Source of all values: a machine-learned model estimating the named method's output, not calculations or measurements. Some random noise has been added.

Modelling a Zr–Co defect pair (Zr<sub>Ga</sub>–Co<sub>i</sub>) in zinc-blende gallium phosphide (F-43m) with ML-estimated HSE06, one finds that the E<sub>b</sub> (positive means attraction) for neutral defects is 1.04 eV.
Checked the ML-estimated HSE06 Eb (neutral pair from neutral constituents, positive means attraction) for S on O's site next to Te on O's site in alpha-SnO (P4/nmm) and got -0.05 eV.
The ML-estimated HSE06 binding energy (positive = bound) for neutral pair from neutral constituents for a vacancy of O next to Be on Sr's site in tetragonal SrTiO3 (I4/mcm) is 0.70 eV.
Turning to a vacancy of Y next to interstitial F in cubic Y2O3 (Ia-3), the ML-estimated HSE06 binding energy (neutral defects, positive = bound) amounts to 0.11 eV.
If ML-estimated HSE06 is used for interstitial Co next to interstitial Sc in MgO (Fm-3m), the resulting E_bind for neutral pair from neutral constituents (energy released on pairing) is about 4.3 eV.
